Crystal, Theory, Unrelaxed work of separation [J/m²]
monolayer GaS on Mg(10-10), ML-r²SCAN+rVV10, 0.28
ML PtTe2 on a PtTe electrode, ML-r²SCAN+rVV10, 0.45
ML h-BN on a ZrSiSe electrode, ML-r²SCAN+rVV10, 0.27
ML MoTe2 on a NiSi2(111) electrode, ML-r²SCAN+rVV10, 0.44
monolayer GeS on RhTe2, ML-r²SCAN+rVV10, 0.35
ML GaS on a Fe(100) electrode, ML-r²SCAN+rVV10, 1.95
ML HfSe2 on a Ru(10-11) electrode, ML-r²SCAN+rVV10, 1.45
monolayer SnSe on Pd(111), ML-r²SCAN+rVV10, 1.95
ML PdSe2 on a ZrSiTe electrode, ML-r²SCAN+rVV10, 0.29
monolayer SnO on TiTe2, ML-r²SCAN+rVV10, 0.22
ML HfS2 on a Td-WTe2 electrode, ML-r²SCAN+rVV10, 0.25
ML MoSSe (Se side down) on a Hf(0001) electrode, ML-r²SCAN+rVV10, 2.12
monolayer SnSe2 on ZrSiTe, ML-r²SCAN+rVV10, 0.26
ML SnS2 on a Zn(10-10) electrode, ML-r²SCAN+rVV10, 0.54
ML BiOBr on a PdBi2 electrode, ML-r²SCAN+rVV10, 0.28
ML GaS on an Ag(111) electrode, ML-r²SCAN+rVV10, 0.44